Formula & Space group & System & Functional & Remark & Result \\
\hline
interface of β-Al1.25In0.25Ga0.5O3 with β-Al1.5In0.5O3, pseudomorphic on β-Al0.75Ga1.25O3(010) & - & - & an ML model of a dielectric-dependent hybrid + spin-orbit coupling & this method failed a lab check & valence band offset ΔE_v (positive if lower in β-Al1.5In0.5O3) 0.09 eV \\
a-ZrO2 with a CoY overlayer & - & - & ML-r2SCAN & a learned potential made the glass; this method failed a lab check & EWF 3.55 eV \\
Sr2GeO4 & Fddd, #70 & substitutional nitrogen on the oxygen site & ML-HSE06 & further charges may be stable & E(0/-) - E_VBM 2.89 eV \\
largely disordered ZnZr on amorphous Al2O3 & - & - & ML-r2SCAN & a learned potential made the glass & unrelaxed work of separation 3.12 J/m2 \\